Estimates for ideal, clean interfaces

Task: estimate the ML-predicted r2SCAN+rVV10 result for the hexagonal MnAs (10-10)/cubic YPd3 (100) interface.
Answer: work of separation 2.4 J/m²